Machine-learning estimates, not calculations

Task: estimate the ML-predicted r2SCAN+rVV10 result for Im-3m Ta(111) on Pnma ZrPtGe(001).
Answer: work of separation W_sep 4.7 J m⁻²

Task: estimate the ML-predicted r2SCAN+rVV10 result for P4mm PbTiO3(210) on I-42m Cu2HgSiTe4(001).
Answer: work of separation W_sep 0.9 J m⁻²

Task: estimate the ML-predicted r2SCAN+rVV10 result for P42/mmc PtS(101) on Pnnm RuP2(001).
Answer: work of separation W_sep 1.9 J m⁻²

Q: What does ML-predicted r2SCAN+rVV10 give for a film of PtIn2(110) (Fm-3m) on BN(0001) (P6_3/mmc) (remark: this method failed a lab check: work of separation)?
A: The work of separation W_sep is 0.3 J m⁻².

Q: What does ML-predicted r2SCAN+rVV10 give for a film of CoB(001) (Pnma) on TiGa3(001) (I4/mmm)?
A: The work of separation W_sep is 3.9 J m⁻².

Q: What does ML-predicted r2SCAN+rVV10 give for R-3m BaTiF6(11-20) on I4/mmm OsAl2(001)?
A: The work of separation W_sep is 1.1 J m⁻².

Task: estimate the ML-predicted r2SCAN+rVV10 result for a film of Os(10-10) (P6_3/mmc) on ScTe(10-10) (P6_3/mmc).
Answer: work of separation W_sep 2.1 J m⁻²

Q: What does ML-predicted r2SCAN+rVV10 give for a film of BaMoO3(100) (Pm-3m) on ScPd3(110) (Pm-3m)?
A: The work of separation W_sep is 2.4 J m⁻².